Machine-learning estimates, not calculations

formula; functional; work of separation (WoS) [J m-2]
Ta₂C(0001) grown on VP(101̄0); estimated r2SCAN+rVV10; 3.99